Please note that all values here are machine-learned estimates of the indicated method's results, not actual calculations or measurements. Some random noise has been added.

The ML-estimated HSE06 value of the defect-pair binding energy (all species neutral, positive for attraction) for Sn on a host lattice site and interstitial Co in adjacent positions in the Si (Fd-3m) lattice is 0.1 eV.
For the pair binding energy (neutral charge states, negative if unbound) for the Nb-on-Ge substitution as a nearest neighbour of Zn at an interstitial site in germanium, the ML-estimated HSE06 value is about 1.35 eV.
If you need the interstitial-to-cluster binding energy for Au at an interstitial site trapped by the Si3V complex in Ge (Fd-3m) (remark: all defects neutral), ML-estimated HSE06 gives 5.3 eV.
The binding energy (separated minus paired, all defects neutral) that ML-estimated HSE06 assigns to Ni at an interstitial site directly beside one vanadium atom in an interstitial position in Si is 1.17 eV.
The ML-estimated HSE06 value of the neutral binding energy (referenced to the two isolated neutral defects, positive if pairing is favoured) for the 1NN complex of Pd on the Si sublattice with the S-on-Si substitution in SiGe, ordered as zinc blende (the real alloy is random) is about 1.44 eV.
ML-estimated HSE06 predicts the defect-pair binding energy for SiGe, ordered as zinc blende (the real alloy is random) containing the N-on-Ge substitution and the Zr interstitial as nearest neighbours (remark: all defects neutral) to be 2.5 eV.
Result for the complex formed when vanadium at an interstitial site joins a vacancy whose nearest neighbours include one Te in germanium, ML-estimated HSE06 level, interstitial trapping energy (energy before capture minus energy after, neutral charge states throughout): 2.8 eV.
Within ML-estimated HSE06, the pair binding energy (energy of the isolated neutral defects minus that of the neutral pair) for interstitial Mn directly beside the Zr interstitial in SiGe, ordered as zinc blende (the real alloy is random) comes to 1.4 eV.
The ML-estimated HSE06 pair dissociation energy (energy needed to split the neutral pair into isolated neutral defects) for Si with W occupying one Si site sitting right next to Mn at a site normally held by Si is about 2.0 eV.
The binding energy (cost of moving the two defects far apart, all species neutral) that ML-estimated HSE06 assigns to Co substituting for Si adjacent to Be at a site normally held by Ge in SiGe, ordered as zinc blende (the real alloy is random) is 0.58 eV.
